# Properties predicted by machine learning

Task: estimate the ML-r²SCAN, quasi-harmonic to first order result for KRb₂TlB₄F₁₆ (#156).
Answer: mean linear thermal expansion coefficient at 300 K from r2SCAN 28.6 ×10⁻⁶ K⁻¹

Task: estimate the ML-r2SCAN meta-GGA result for a Ba₃Ta gate electrode on zirconia (remark: a learned potential made the glass).
Answer: ideal work of separation with unrelaxed surfaces 2.97 J m⁻²

Task: estimate the ML-r2SCAN meta-GGA result for the Cr–V antisite pair in V₄Cr₃Rh (#123) (charge: 0).
Answer: antisite pair formation energy (nearby sites) 0.19 eV

Task: estimate the ML-r2SCAN meta-GGA result for the (110) ordered NaGe₀.₅Si₀.₅S₂ surface (#31).
Answer: surface energy 0.21 J m⁻²

Task: estimate the ML-r²SCAN+U result for Cu₂NiTiO₅ (#12).
Answer: ΔEf -1.67 eV per atom

Q: What does ML-r²SCAN+rVV10 with HSE06 band edges give for P3̄m1 praseodymium(III) oxide (011̄1)/Pnma Cd₂GeAs₄(001) (remark: 4f levels left out)?
A: The VBM of the film relative to the substrate is -2.29 eV.

Q: What does ML-r2SCAN meta-GGA give for Cs₅Ga₅Te₃Se₅O₂ (#2)?
A: The B0 is 13.2 GPa.

Task: estimate the ML-r²SCAN+rVV10 with HSE06 band edges result for the thallium(101̄0)/monolayer zirconium triselenide junction (remark: this method failed a lab check).
Answer: barrier height ΦBn 0.38 eV